# Surrogate-model predictions

Calculations on AsCaLiO4 (space group I-4) with ML-HSE06 yield a predicted VBM–CBM gap of 6.30 eV.
Calculations on Ba2Y3Mg6 (space group C2/m) with ML-r²SCAN+rVV10 yield a free-carrier plasma frequency of 2.25 eV.
Calculations on Os2PrSi2 (space group I4/mmm) with ML-r2SCAN yield a compression modulus of 158 GPa.
With ML-HSE06 with spin–orbit coupling, we obtain for the interface of CdSSe (43.75% Se) with Al0.625Ga0.375As0.4375Sb0.5625, strained to InP (001) (remark: this method failed a lab check) a valence band offset of CdS0.5625Se0.4375 with respect to Al0.625Ga0.375As0.4375Sb0.5625 of -1.34 eV.
With ML-r2SCAN, we obtain for B5CuPt6 (space group Immm) a predicted VBM–CBM gap of 0.00 eV.
With ML-r2SCAN, we obtain for Ca2CuIn (space group P-3m1) a formation energy per atom of -0.27 eV atom⁻¹.
With ML-r²SCAN+rVV10, we obtain for a-Ge36S25Sb39 (remark: a learned potential made the glass) a mass density (ρ) of 4.99 g/cm³.
Calculations on F-43m BeTe(110) on F-43m YPtSb(110), fit 2 with ML-r²SCAN+rVV10 (remark: this method failed a lab check) yield a work of separation of 0.89 J/m2.
Calculations on NaCd2GaGe6Pt3Se22 (space group I-42m) with ML-r2SCAN yield a formation energy per atom of -0.44 eV atom⁻¹.
With ML-r²SCAN+rVV10, we obtain for the Li (111)/GdVO4 (100) interface (remark: this method failed a lab check) a work of separation of 1.42 J/m2.
Calculations on Ga4In2Ni6Se15 (space group P31m) with ML-r²SCAN+rVV10 yield an effective mass of electrons of 0.60 m₀.
Calculations on the interface of AlGaP (93.75% Al) with InAlAs (81.25% In), strained to InP (001) with ML-HSE06 with spin–orbit coupling (remark: this method failed a lab check) yield a valence band offset of Al0.9375Ga0.0625P with respect to In0.8125Al0.1875As of -0.55 eV.
Calculations on Fe_{Te} in O7SeTe2 (space group Pmn2_1) with ML-HSE06 (remark: further charges may be stable) yield an E(−/0) - E_VBM of 0.71 eV.
With ML-r2SCAN, we obtain for the Pb_Bi–Bi_Pb double antisite in BiF5Pb (space group Pbcm) (charge: 0) an energy cost of swapping two nearby atoms of 0.56 eV.
With ML-r²SCAN with HSE06 band edges, we obtain for F_{S} in MgMo3S4 (space group P-1) (under the most favorable growth conditions for the defect) (remark: further charges may be stable) a formation energy (EF = Eg/2) of 1.62 eV.
With ML-r2SCAN, we obtain for Ca3Pt9Sc7 (space group R3m) a predicted VBM–CBM gap of 0.00 eV.
With ML-HSE06, we obtain for B_{Si} in Ba2Si2Te7Zn (space group C2/c) (remark: further charges may be stable) an E(0/+) - E_VBM of 0.20 eV.
Calculations on neutral V_{Y} in O9Y4Zn3 (space group R-3m) (yttrium-rich environment) with ML-r2SCAN yield a formation enthalpy of 12.55 eV.
Calculations on AgO6SSi (space group P-31c) with ML-r2SCAN yield a shear elastic modulus of 62 GPa.
Calculations on a (1 0 -1)-oriented surface of GaLa6N3 (space group P2_1/m) with ML-r2SCAN yield a γ_surf of 0.68 J/m2.
With ML-HSE06, we obtain for Cs3K3Gd2C6O18 (space group Ama2) an electronic dielectric constant of 2.50.
Calculations on a-Ba0.68La0.18Nb0.14O1.3 with ML-r2SCAN (remark: a learned potential made the glass) yield a total dielectric constant (electronic + ionic) of 18.3.
Calculations on monolayer ZrS3 on Rh(111) with ML-r²SCAN+rVV10 yield an unrelaxed work of adhesion of 2.56 J/m2.
With ML-r2SCAN, we obtain for Cu3Y2Zn2 (space group C2/m) a predicted VBM–CBM gap of 0.00 eV.
Calculations on Br2SeSr2 (space group P-3m1) with ML-r2SCAN yield a compression modulus of 18.2 GPa.
With ML-r²SCAN+rVV10, we obtain for Br2Ra (space group P-3m1) a formation energy per atom of -2.40 eV atom⁻¹.
Calculations on the Lu_In–In_Lu double antisite in ordered Lu3In0.875Ga0.125Sb4 (space group C2) (charge: 0) with ML-r²SCAN+rVV10 yield an energy cost of swapping two nearby atoms of 1.33 eV.
Calculations on the PdSi (101)/Mg (0001) interface with ML-r²SCAN+rVV10 (remark: this method failed a lab check) yield a work of separation of 2.04 J/m2.
With ML-r²SCAN+rVV10, we obtain for PdSn2Tl2 (space group Pbam) a shear elastic modulus of 13.4 GPa.
Calculations on ScGa3 deposited on c-BN (110) with ML-r²SCAN with HSE06 band edges (remark: this method failed a lab check) yield an electron Schottky barrier of 2.60 eV.
With ML-r2SCAN, we obtain for Mg5Pd4Sb (space group P-1) a formation energy per atom of -0.60 eV atom⁻¹.
Calculations on AlPd2Y (space group P6_3/mmc) with ML-r2SCAN yield an electron-phonon resistivity at 300 K of 16.5 micro-ohm cm.